The following values are all machine-learning estimates of the named functional's results, rather than calculations or measurements. Some random noise has been added.

[ML-estimated r2SCAN] The interface segregation energy for an interface between Hf<sub>3</sub>Si<sub>2</sub> and Ge(111) containing a single Nb interstitial (remark: an idealized interface) is about -3.3 eV.
The ML-estimated r2SCAN segregation energy (negative when the best interface site is more stable than a site inside the semiconductor) for one Zn atom in place of a host Si atom where NbO meets Si(111) (remark: an idealized interface) is about -1.9 eV.
The predicted relaxed separation work (lower of the values for leaving the impurity on the film or on the substrate) for the Nb(110)/Zr-terminated CaZrO<sub>3</sub>(010) interface with Cr at a dose of 1.0e15 cm^-2 (remark: not checked against measurements), using ML-estimated r2SCAN, is 1.4 J/m^2.
With ML-estimated HSE06, the binding energy for neutral defects (positive = bound) for the Bi$_{Ge}$–Ag$_{Ge}$ pair in α-germanium is 1.36 eV.
For an extra Zn atom between lattice sites bound to the vacancy-dopant cluster P3V in diamond cubic Si (Fd-3m), the ML-estimated HSE06 incremental binding energy (separate cluster and interstitial minus the combined complex, all neutral) is 5.1 eV.
The entry for the Ir(001)/VN(110) interface with S at a coverage of 0.55 ML (remark: not checked against measurements) records the ML-estimated r2SCAN work of adhesion (energy per area to part the interface into relaxed surfaces, leaving the impurity where the energy is lower) as 1.0 J/m^2.
Question: For the Sc(i)-V(As) associate in CuAu-I ordered As2GaIn (ordered alloy), what is the pairing energy (neutral defects, energy cost of separating the pair) in ML-estimated HSE06? Answer: 1.5 eV.
With ML-estimated HSE06, the E_b (neutral defects, positive if bound) for Au on Ge's site next to interstitial Cl in diamond-cubic Ge (Fd-3m) is 1.0 eV.
Based on ML-estimated HSE06, the association energy for neutral pair from neutral constituents (energy cost of separating the pair) for a Pt–In defect pair (Pt_Ge–In_Ge) in zinc-blende Si0.5Ge0.5 (an ordered alloy) is estimated at about 0.19 eV.
For Nb(110) on GaN(10-10) with Si at a coverage of 0.78 ML between them (remark: not checked against measurements), ML-estimated r2SCAN gives the relaxed separation work (lower of the values for leaving the impurity on the film or on the substrate) as 2.0 J/m^2.
Note that the ML-estimated r2SCAN interfacial dopant segregation energy for C substituting for Si at the interface of Si(100) with an overlayer of WGe<sub>2</sub> (remark: an idealized interface) is -0.8 eV.
Checked the ML-estimated HSE06 binding energy of the complex (positive = bound) for neutral pair from neutral constituents for the Mg_Ge–S_i pair in zinc-blende SiGe (No. 216, ordered alloy phase) and got 2.1 eV.
Entry for the TiN(001)/N-terminated Ta<sub>2</sub>N(-12-11) boundary decorated with 11.8 atoms of Cl per square nanometre (remark: this method has passed no lab check, and failed one on pairs that react): ML-estimated r2SCAN+rVV10 relaxed work of separation (impurity left on the energetically preferred surface) = 1.3 J/m^2.
For a H–Mo defect pair (HGe–MoGe) in germanium (Ge), we find the ML-estimated HSE06 binding energy for neutral pair from neutral constituents (positive = bound) to be about 1.6 eV.
According to ML-estimated HSE06, the binding energy (energy cost of separating the pair) for neutral defects for a pair made of antimony at the silicon position and boron at the silicon position in β-Si3N4 (P63/m, no. 176) equals 4.7 eV.
